These calculated values have been blurred a little, so none is exact

α-Al2O3 (space group R-3c), 1NN complex of F on the O sublattice with Mg occupying one Al site
functional: approximate HSE06
binding energy (Fermi level at mid-gap): 0.68 eV

beta-Si3N4 (space group P63/m), nearest-neighbour configuration of the N monovacancy and one O atom in place of a host N atom
functional: approximate HSE06
remark: the host may rearrange around O_N–v_N(-3); the host may rearrange around O_N(-1)
binding energy (positive if they attract) (O_N(-1) + v_N(-2) → O_N–v_N(-3)): 1.3 eV

wurtzite GaN, complex of Mg at a Ga site and S in place of one N atom
functional: approximate HSE06
energy released by the reaction Mg_Ga(-1) + S_N(+1) → Mg_Ga–S_N(0): 0.64 eV

rutile GeO2 (space group P42/mnm), missing O atom beside Ga in place of one Ge atom
functional: approximate HSE06
energy gain upon Ga_Ge(-1) + v_O(0) → Ga_Ge–v_O(-1): 0.26 eV

silicon, Zn atom occupying a Si site paired with interstitial F
functional: approximate HSE06
energy lowering upon pairing, Zn_Si(0) + F_i(+1) → Zn_Si–F_i(+1): 0.85 eV

w-AlN, 1NN complex of one N atom in an interstitial position with Y on the Al sublattice
functional: approximate HSE06
energy lowering upon pairing, Y_Al(0) + N_i(0) → Y_Al–N_i(0): 0.48 eV

zinc-blende GaP, Si on Ga's site next to a vacancy of P
functional: approximate HSE06
remark: Si_Ga–v_P can rearrange into a lower defect; v_P can rearrange into a lower defect
defect-pair binding energy for Si_Ga(+1) + v_P(-1) → Si_Ga–v_P(0): -0.07 eV

polar orthorhombic HfO2, F on O's site next to a vacancy of O
functional: approximate HSE06
equilibrium binding energy at the host's own trapped hole's level: -0.35 eV

monoclinic ZrO2, nearest-neighbour pair of an interstitial F atom and the N-on-O substitution
functional: approximate HSE06
remark: N_O–F_i(+6) can rearrange into a lower defect; the host may rearrange around N_O–F_i(+6); N_O–F_i(+6) may not be converged; N_O–F_i can rearrange into a lower defect; F_i(+1) can rearrange into a lower defect; F_i can rearrange into a lower defect
complex binding energy with E_F at the host's own trapped hole's level: 1.99 eV

4H-silicon carbide, vanadium atom occupying a silicon lattice site complexed with interstitial carbon
functional: approximate HSE06
complex binding energy for Fermi level in the middle of the gap (energy released on pairing): 2.25 eV

α-quartz SiO2, complex of Zr on the Si site and Zr on the Si site
functional: approximate HSE06
binding energy for Zr_Si(0) + Zr_Si(0) + h⁺ → Zr_Si–Zr_Si(+1): 0.28 eV

ZB GaAs, H at an interstitial site with the H interstitial as its nearest neighbour
functional: approximate HSE06
binding energy with pair and constituents neutral: 3.32 eV